Machine-learning estimates, not calculations

- Cmcm SrSn(010) on Pna21 MgGeN2(100): ML-r2SCAN+rVV10 (remark: this method failed a lab check: work of separation) work of separation (WoS) 1.5 J m-2
- P63/mmc NiAs(10-10) on P-3m1 Ge2As2Te5(0001): ML-r2SCAN+rVV10 (remark: this method failed a lab check: work of separation) work of separation (WoS) 0.4 J m-2
- fcc Au(110)/zircon-type YVO4(110) stack: ML-r2SCAN+rVV10 (remark: this method failed a lab check: work of separation) work of separation (WoS) 0.7 J m-2
- cubic TaIr3(100)/rhombohedral Sb(0001) stack: ML-r2SCAN+rVV10 work of separation (WoS) 2.8 J m-2
- C15 YRh2(100)/cubic BeSe(100) stack: ML-r2SCAN+rVV10 (remark: this method failed a lab check: work of separation) work of separation (WoS) 2.5 J m-2
- α-Ta(111)/tetragonal CoSn2(101) stack: ML-r2SCAN+rVV10 work of separation (WoS) 3.3 J m-2
- CoAl(110) deposited on Sc2O3(110): ML-r2SCAN+rVV10 (remark: this method failed a lab check: a work of adhesion's change between two substrates) interfacial cleavage energy 1.2 J m-2
- hexagonal YCu5(0001)/trigonal Ti6O(0001) stack: ML-r2SCAN+rVV10 work of separation (WoS) 4.2 J m-2
- tetragonal Co2B(110)/B2 YAg(110) stack: ML-r2SCAN+rVV10 work of separation (WoS) 3.9 J m-2
- orthorhombic TlF(100)/β-TeO3(01-12) stack: ML-r2SCAN+rVV10 work of separation (WoS) 0.8 J m-2
- antiperovskite Ti3AlC(100)/orthorhombic LaRh(001) stack: ML-r2SCAN+rVV10 work of separation (WoS) 2.6 J m-2
- cubic InP(110)/orthorhombic SrHfO3(010) stack: ML-r2SCAN+rVV10 work of separation (WoS) 0.8 J m-2
- cubic CoSi2(110)/tetragonal TiAl3(112) stack: ML-r2SCAN+rVV10 work of separation (WoS) 3.3 J m-2
- cubic ZrN(100)/cubic Ni3Ge(111) stack: ML-r2SCAN+rVV10 work of separation (WoS) 2.7 J m-2
- L12 NbIr3(111)/hexagonal AlB2(0001) stack: ML-r2SCAN+rVV10 work of separation (WoS) 4.9 J m-2
- α-Cr2O3(0001)/SiO2(101) [P41212] stack: ML-r2SCAN+rVV10 work of separation (WoS) 2.4 J m-2
- Ga(010) deposited on NaCl(001): ML-r2SCAN+rVV10 (remark: this method failed a lab check: a work of adhesion's change between two substrates) interfacial cleavage energy 0.3 J m-2
- cubic TiN(100)/tetragonal Mn2Au(001) stack: ML-r2SCAN+rVV10 work of separation (WoS) 2.2 J m-2
- hexagonal PdTe(10-10)/hexagonal Hf(0001) stack: ML-r2SCAN+rVV10 work of separation (WoS) 3.2 J m-2
- cubic LaSe(100)/cubic Pd13Te3(100) stack: ML-r2SCAN+rVV10 work of separation (WoS) 2.4 J m-2
- hexagonal Ti2InN(0001)/tetragonal Cs2HgO2(001) stack: ML-r2SCAN+rVV10 (remark: this method failed a lab check: work of separation) work of separation (WoS) 0.5 J m-2
- bcc V(110)/orthorhombic HfSi(001) stack: ML-r2SCAN+rVV10 work of separation (WoS) 3.7 J m-2
- P-3m1 Ta2C(0001) on Ccce AuSn4(010): ML-r2SCAN+rVV10 work of separation (WoS) 3.2 J m-2
- rutile IrO2(110)/tetragonal BiOI(001) stack: ML-r2SCAN+rVV10 (remark: this method failed a lab check: work of separation) work of separation (WoS) 0.6 J m-2
- hexagonal VP(10-10)/cubic TaC(100) stack: ML-r2SCAN+rVV10 work of separation (WoS) 1.2 J m-2
- Cd(0001) deposited on NbB(111): ML-r2SCAN+rVV10 (remark: this method has passed no lab check, and failed one on pairs that react) interfacial cleavage energy 2.1 J m-2
- B2 ErMg(100)/tetragonal Ba2SnO4(001) stack: ML-r2SCAN+rVV10 (remark: this method failed a lab check: work of separation) work of separation (WoS) 1.6 J m-2
- Fm-3m LaTe(100) on I4/mcm KN3(112): ML-r2SCAN+rVV10 (remark: this method failed a lab check: work of separation) work of separation (WoS) 0.6 J m-2
- CsCl-type TbZn(100)/orthorhombic In4Se3(100) stack: ML-r2SCAN+rVV10 (remark: this method failed a lab check: work of separation) work of separation (WoS) 2.7 J m-2
- fcc Rh(111)/tetragonal TiSb2(112) stack: ML-r2SCAN+rVV10 work of separation (WoS) 3.5 J m-2
- Be(0001) deposited on PbWO4(101): ML-r2SCAN+rVV10 (remark: this method failed a lab check: a work of adhesion's change between two substrates) interfacial cleavage energy 0.6 J m-2
- AlB2-type YSi2(10-10)/tetragonal TaMoN(001) stack: ML-r2SCAN+rVV10 work of separation (WoS) 1.3 J m-2